Estimates for ideal, clean interfaces

Fm-3m TiN(100) on Fm-3m CaO(100) / estimated r2SCAN+rVV10 (remark: this method failed a lab check: work of separation) / work of separation: 0.69 J/m²
L-Mg2NF(101) covered by hexagonal Ti2AlC(0001) / estimated r2SCAN+rVV10 (remark: this method failed a lab check: work of separation) / work of separation: 1.39 J/m²
hexagonal LiO(11-20) covered by cubic Laves phase LuIr2(110) / estimated r2SCAN+rVV10 (remark: this method failed a lab check: work of separation) / work of separation: 3.88 J/m²
P63/mmc Ti(10-10) on P-62m Pd2Si(0001) / estimated r2SCAN+rVV10 / work of separation: 4.14 J/m²
Pm-3m TbMg(110) on I4/mmm TaNi2(110) / estimated r2SCAN+rVV10 / work of separation: 3.18 J/m²
monoclinic NdSe2(100) covered by orthorhombic Ba2PdF6(100) / estimated r2SCAN+rVV10 / work of separation: 1.26 J/m²
tetragonal Sr4P2O(001) covered by orthorhombic ScSi(001) / estimated r2SCAN+rVV10 (remark: this method failed a lab check: work of separation) / work of separation: 1.16 J/m²
La(111) on HfSi(111) (FeB structure) / estimated r2SCAN+rVV10 (remark: this method has passed no lab check, and failed one on pairs that react) / work of separation: 2.52 J/m²
cubic BaF2(111) covered by cubic YSb(100) / estimated r2SCAN+rVV10 (remark: this method failed a lab check: work of separation) / work of separation: 0.66 J/m²
MAX-phase Ti2GaN(0001) covered by tetragonal V3B2(110) / estimated r2SCAN+rVV10 / work of separation: 5.76 J/m²
cubic GaP(111)A covered by rhombohedral SmSI(0001) / estimated r2SCAN+rVV10 / work of separation: 0.27 J/m²
Fm-3m Cu(110) on I4/mmm Sr4P2O(110) / estimated r2SCAN+rVV10 (remark: this method failed a lab check: work of separation) / work of separation: 1.46 J/m²
Pm-3n Cr3Si(100) on P42/mnm SnO2(100) / estimated r2SCAN+rVV10 (remark: this method failed a lab check: work of separation) / work of separation: 2.85 J/m²
tetragonal ZrAl3(101) covered by bcc Cr(110) / estimated r2SCAN+rVV10 / work of separation: 3.29 J/m²
cubic GaN(110) covered by orthorhombic perovskite GdGaO3(100) / estimated r2SCAN+rVV10 / work of separation: 2.05 J/m²
face-centered cubic Rh(110) covered by CsCl-type TiRe(110) / estimated r2SCAN+rVV10 / work of separation: 5.41 J/m²
Cu3Au(111)/anti-CdI2-type Ta2C(01−11) / estimated r2SCAN+rVV10 (remark: this method has passed no lab check, and failed one on pairs that react) / work of separation: 3.13 J/m²
P63/mmc Co(0001) on Fd-3m LuIr2(100) / estimated r2SCAN+rVV10 / work of separation: 3.62 J/m²
Fm-3m Ag(111) on R-3m Al4C3(0001) / estimated r2SCAN+rVV10 (remark: this method failed a lab check: work of separation) / work of separation: 1.07 J/m²
tetragonal W2B(211) covered by hexagonal LiPd(10-10) / estimated r2SCAN+rVV10 / work of separation: 3.87 J/m²
Pd(111)/wurtzite-type GaN(11−20) / estimated r2SCAN+rVV10 (remark: this method failed its lab check) / work of separation: 2.26 J/m²
Ca(111)/GeO2(101) (rutile type) / estimated r2SCAN+rVV10 (remark: this method failed a lab check: a work of adhesion's change between two substrates) / work of separation: 3.83 J/m²
Fm-3m Pt(111) on P-6m2 WC(11-20) / estimated r2SCAN+rVV10 / work of separation: 5.27 J/m²
P6/mmm HfB2(11-20) on Fm-3m Yb(100) / estimated r2SCAN+rVV10 / work of separation: 2.7 J/m²